However they are worded, all statements below give machine-learned estimates of the named method's results, not calculations or measurements. Some random noise has been added.

Based on ML-estimated r2SCAN, the interfacial work of separation (both surfaces relaxed, impurity retained by the one that binds it more strongly) for Ir(001) deposited over 0.55 ML of boron on RuO2(110) (remark: not checked against measurements) is estimated at about 2.2 J m-2.
For a defect pair of aluminum at the calcium position and chromium at the calcium position (Al_Ca–Cr_Ca) in fluorite CaF₂, the ML-estimated HSE06 association energy for neutral defects (positive means attraction) is about 1.0 eV.
Method: ML-estimated HSE06; property: E_bind (neutral pair from neutral constituents, isolated defects minus complex); structure: Hf on Al's site next to Sb on As's site in zinc-blende AlAs (F-43m); value: about 0.5 eV.
The binding energy of the complex (energy released on pairing) for neutral pair from neutral constituents for a nearest-neighbor Vac(O)–Ge(Ga) pair in IGZO (InGaZnO₄) (P2/m, an ordered alloy), according to ML-estimated HSE06, is 0.0 eV.
This section concerns the (Pt_Si–Naᵢ) defect complex in β-silicon nitride (P6₃/m, hexagonal), whose binding energy (positive if they attract) (between neutral defects) in ML-estimated HSE06 is about 4.4 eV.
Next is the Ag(001)/WSi2(001) junction incorporating 1.1e15 fluorine atoms per square centimetre (remark: not checked against measurements), where ML-estimated r2SCAN puts the relaxed work of separation at about 0.2 J m-2.
Question: For YTaO4(010) coated with Cu(111), with magnesium at an areal density of 9.3 nm^-2 at the boundary (remark: this method failed a lab check: a work of adhesion's change between two substrates), what is the work of separation after relaxation in ML-estimated r²SCAN+rVV10? Answer: 1.10 J m-2.
As for a substitutional tellurium atom at the interface that Si(100) forms with Na (remark: an idealized interface), the interface segregation energy (lowest-energy interface site minus semiconductor bulk site) with ML-estimated r2SCAN comes out at about -3.49 eV.
This section concerns the Si_Te-V_Te complex in zincblende zinc telluride, whose pairing energy for neutral defects (> 0 is attractive) in ML-estimated HSE06 is 2.2 eV.
Here the segregation energy (best interface site versus semiconductor bulk, negative values favour pile-up) for the Hf_i defect at the interface of Si(110) with an overlayer of Zr3Cu4Si2 (remark: an idealized interface) is given by ML-estimated r2SCAN as -1.49 eV.
If you need the association energy (energy cost of separating the pair) for neutral pair from neutral constituents for the (Cr_i + Zn_i) complex in hexagonal lanthanum sesquioxide (P-3m1), ML-estimated HSE06 gives about 1.0 eV.
ML-estimated r2SCAN best-site segregation energy (interface minus semiconductor interior) for one palladium atom in an interstitial position sitting between the Zr5Ge3 (Mn5Si3 type) film and the SiGe(100) surface (remark: an idealized interface): about -2.19 eV.
The ML-estimated r2SCAN number for the segregation energy of magnesium substituting for Ge at the interface of Ti5Si3 on Ge(100) (remark: an idealized interface) is about -1.6 eV.
The ML-estimated HSE06 number for the binding energy (neutral defects, isolated defects minus complex) of Ti on Hf's site next to interstitial W in HfO2 (Pca21) is 2.0 eV.
Q: What is the ML-estimated HSE06 trap binding energy (last interstitial only, all species neutral, positive if trapped) for the iron interstitial trapped by a monovacancy with four As substituted in its first shell in diamond cubic Si (Fd-3m)? A: about 1.9 eV.
